formula  space group  system  functional  remark  transition level above valence band (0/-1) [eV]
monoclinic In2SiO5  P21/c, #14  V_{O} center  ML-HSE  further charges may be stable  3.97